# Neural-network predictions for real and hypothetical materials

With ML-r2SCAN with HSE06 band edges, we obtain for an ErPt₃/SiGe (110) Schottky contact (remark: this method failed a lab check; 4f levels left out) an electron barrier of 0.80 eV.
Calculations on Ag2ThFe4Rh2Ge2Si4 (space group I4/mmm) with ML-r2SCAN meta-GGA yield a formation energy of -0.38 eV per atom.
Calculations on Ti₀.₈₇La₀.₁₃Ox glass with ML-r2SCAN+rVV10 (remark: a learned potential made the glass) yield a density of 4.34 g/cm³.
With ML-r2SCAN+rVV10 with HSE06 band edges, we obtain for P42/mnm TaO2(110) on Pmn21 Cu3PSe4(010) (remark: this method failed a lab check) an electron barrier of 0.49 eV.
Calculations on an α-Ti₃AlC₂ (0001) contact to orthorhombic ScAlO₃ (100) with ML-r2SCAN+rVV10 with HSE06 band edges (remark: this method failed a lab check) yield an electron barrier of 1.71 eV.
With ML-r2SCAN+rVV10, we obtain for Pb(111) on ZnF2(110) (rutile structure) (remark: this method failed a lab check) a work of separation of 0.43 J/m².
Calculations on Cl on O's site in ScInO3 (space group R-3) (in the growth that favours it most) with ML-r2SCAN with HSE06 band edges (remark: further charges may be stable) yield a formation energy with Fermi level in mid gap of 1.41 eV.
Calculations on P63/mmc LaSeF(10-10) on I41/amd HfSiO4(110), fit 2 with ML-r2SCAN+rVV10 with HSE06 band edges yield a valence offset (film less substrate) of 3.27 eV.
With ML-r2SCAN meta-GGA, we obtain for Ca₂GaC₂N₅ (space group P2₁) an electron effective mass of 0.88 electron masses.
With ML-HSE06 hybrid DFT, we obtain for the (100) surface of GdNO₅Na₂ (space group P2₁) (from the bulk band edges) an ionization energy of 5.93 eV.
Calculations on the ZnSe/Al₀.₇₅In₀.₂₅As heterojunction, strained to GaAs (001) with ML-HSE06+SOC (remark: this method failed a lab check) yield an electron barrier from the first layer into the second of 0.16 eV.
Calculations on a WC-type MoP (101̄0) contact to cubic ZnSe (100) with ML-r2SCAN+rVV10 with HSE06 band edges (remark: this method failed a lab check) yield an electron barrier of 1.35 eV.